Properties predicted by machine learning for materials that may not exist (not first-principles results).

Calculations on the ScRh3–gallium nitride (0001) interface with ML-r2SCAN with HSE06 band edges (remark: this method failed a lab check) yield an electron barrier of 1.45 eV.
Calculations on Al2ZnSe2S2 (Pm) (at 300 K) with ML-r²SCAN yield an isotopically pure lattice thermal conductivity of 11.1 W/(m K).
Calculations on a neutral vanadium vacancy (Vac_V) in V3AgSrO9 (P2_12_12_1) (V-rich) with ML-r²SCAN yield a formation energy of 10.42 eV.
With ML-r²SCAN, we obtain for Sc2MnBaS5 (001) (Pnma) (from the bulk band edges) an ionization energy of 5.50 eV.